Machine-learning estimates, not calculations

* monoclinic HfO2 (P21/c), C on O's site next to P on Hf's site: ML-estimated HSE E_bind (energy released on pairing) for C_O⁶⁺ + P_Hf¹⁺ -> (C_O-P_Hf)⁷⁺ 0.36 eV
* cubic In2O3, substitutional I impurity at the O site complexed with a substitutional Mg impurity at the In site (I_O–Mg_In): estimated HSE E_bind (energy released on pairing) for neutral pair from neutral constituents 2.87 eV
* theta-Al2O3, substitutional Ca impurity at the Al site complexed with a substitutional Ge impurity at the Al site (Ca_Al–Ge_Al): estimated HSE E_bind (energy released on pairing) for EF at the CBM -0.25 eV
* beta-Ga2O3 (C2/m), P on O's site next to Si on O's site: estimated HSE E_bind (energy released on pairing) for neutral pair from neutral constituents 1.73 eV
* w-AlN, Al on the N site complexed with a substitutional Ba impurity at the Al site (Al_N–Ba_Al): estimated HSE E_bind (energy released on pairing) for Al_N²⁺ + Ba_Al¹⁻ -> (Al_N-Ba_Al)¹⁺ 3.16 eV
* zinc-blende GaP, substitutional Be impurity at the Ga site complexed with a substitutional S impurity at the P site (Be_Ga–S_P): ML-HSE E_bind (energy released on pairing) for neutral pair from neutral constituents 2.86 eV
* cubic diamond (C), substitutional Ge complexed with an O interstitial (Ge_C–O_i): ML-estimated HSE E_bind (energy released on pairing) for Ge_C⁰ + O_i⁰ -> (Ge_C-O_i)⁰ 0.03 eV
* B1 MgO, substitutional Y impurity at the Mg site complexed with a Be interstitial (Y_Mg–Be_i): ML-estimated HSE E_bind (energy released on pairing) for Y_Mg¹⁺ + Be_i²⁺ -> (Y_Mg-Be_i)³⁺ -0.96 eV
* α-SnO (P4/nmm), Na on Sn's site next to Zr on Sn's site: ML-predicted HSE E_bind (energy released on pairing) for EF at the CBM 0.01 eV
* Cu2 O1 (Pn-3m, no. 224), substitutional Cd impurity at the Cu site complexed with a substitutional N impurity at the O site (Cd_Cu–N_O): ML-estimated HSE E_bind (energy released on pairing) for Cd_Cu¹⁺ + N_O¹⁻ -> (Cd_Cu-N_O)⁰ 1.02 eV
* Ge-I, substitutional Zn complexed with a Cu interstitial (Zn_Ge–Cu_i): ML-predicted HSE E_bind (energy released on pairing) for EF at midgap 0.77 eV
* cubic GaAs, substitutional Si impurity at the Ga site complexed with a C interstitial (Si_Ga–C_i): estimated HSE E_bind (energy released on pairing) for Si_Ga¹⁺ + C_i¹⁻ -> (Si_Ga-C_i)⁰ 0.87 eV
* wurtzite ZnO, substitutional Hf impurity at the Zn site complexed with a substitutional Hf impurity at the Zn site (Hf_Zn–Hf_Zn): ML-HSE E_bind (energy released on pairing) for Hf_Zn²⁺ + Hf_Zn²⁺ -> (Hf_Zn-Hf_Zn)⁴⁺ -1.64 eV
* hafnon (HfSiO4), substitutional Mg impurity at the Si site complexed with a substitutional Mo impurity at the Si site (Mg_Si–Mo_Si): estimated HSE E_bind (energy released on pairing) for Mg_Si²⁻ + Mo_Si²⁻ -> (Mg_Si-Mo_Si)⁴⁻ -1.12 eV
* cubic Y2O3, substitutional C impurity at the Y site complexed with a substitutional Mg impurity at the Y site (C_Y–Mg_Y): surrogate HSE E_bind (energy released on pairing) for EF at midgap 0.79 eV
* zinc-blende SiGe, substitutional Ga impurity at the Ge site complexed with a substitutional S impurity at the Si site (Ga_Ge–S_Si), alloy in an ordered configuration: ML-predicted HSE E_bind (energy released on pairing) for neutral pair from neutral constituents 1.55 eV
* BN (F-43m), vacancy of N next to interstitial Cr: estimated HSE E_bind (energy released on pairing) for V_N¹⁺ + Cr_i¹⁺ -> (V_N-Cr_i)²⁺ 1.42 eV
* rutile (TiO2), substitutional Al impurity at the Ti site complexed with a substitutional Cu impurity at the Ti site (Al_Ti–Cu_Ti): surrogate HSE E_bind (energy released on pairing) for neutral pair from neutral constituents 0.65 eV
* sinoite (Si2N2O), substitutional Cd impurity at the Si site complexed with a substitutional P impurity at the O site (Cd_Si–P_O): ML-predicted HSE E_bind (energy released on pairing) for EF at the VBM 5.61 eV
* ceria (CeO2) (Fm-3m), B on Ce's site next to C on Ce's site: surrogate HSE E_bind (energy released on pairing) for B_Ce²⁺ + C_Ce³⁺ -> (B_Ce-C_Ce)⁵⁺ 0.76 eV
* baddeleyite (ZrO2), substitutional B impurity at the Zr site complexed with a Li interstitial (B_Zr–Li_i): estimated HSE E_bind (energy released on pairing) for B_Zr²⁻ + Li_i⁰ -> (B_Zr-Li_i)²⁻ 1.89 eV
* Hf1 O4 Zr1 (Pc, no. 7), Li interstitial complexed with an O self-interstitial (Li_i–O_i), alloy in an ordered configuration: estimated HSE E_bind (energy released on pairing) for EF at the CBM 0.4 eV
* 3C-SiC (F-43m), P on C's site next to Sc on C's site: estimated HSE E_bind (energy released on pairing) for P_C¹⁺ + Sc_C²⁺ -> (P_C-Sc_C)³⁺ -0.51 eV
* diamond cubic Si (Fd-3m), W on Si's site next to interstitial Si: ML-predicted HSE E_bind (energy released on pairing) for EF at the CBM 2.44 eV
* wurtzite GaN (P63mc), interstitial Cl next to interstitial Ga: ML-HSE E_bind (energy released on pairing) for Cl_i¹⁺ + Ga_i³⁺ -> (Cl_i-Ga_i)⁴⁺ -0.85 eV
* 2H-WS2 (P63/mmc), Re on W's site next to interstitial Cr: surrogate HSE E_bind (energy released on pairing) for neutral pair from neutral constituents 0.68 eV
* ZrSiO4 (I41/amd), N on O's site next to N on O's site: ML-HSE E_bind (energy released on pairing) for N_O⁰ + N_O⁰ -> (N_O-N_O)⁰ 1.19 eV
* Ca1 F2 (Fm-3m, no. 225), substitutional B impurity at the Ca site complexed with a substitutional Mo impurity at the Ca site (B_Ca–Mo_Ca): estimated HSE E_bind (energy released on pairing) for B_Ca²⁻ + Mo_Ca¹⁻ -> (B_Ca-Mo_Ca)³⁻ 1.27 eV
* β-Si3N4 (P63/m), Hf on Si's site next to S on N's site: surrogate HSE E_bind (energy released on pairing) for Hf_Si⁰ + S_N¹⁺ -> (Hf_Si-S_N)¹⁺ 0.1 eV
* α-quartz SiO2 (P3221), Te on O's site next to interstitial N: ML-HSE E_bind (energy released on pairing) for Te_O²⁺ + N_i¹⁺ -> (Te_O-N_i)³⁺ 0.37 eV
* rutile GeO2, substitutional N impurity at the O site complexed with a substitutional Sn impurity at the Ge site (N_O–Sn_Ge): estimated HSE E_bind (energy released on pairing) for N_O¹⁻ + Sn_Ge⁰ -> (N_O-Sn_Ge)¹⁻ -0.06 eV
* 2H-WSe2 (P63/mmc), N on Se's site next to interstitial F: ML-HSE E_bind (energy released on pairing) for EF at midgap -0.2 eV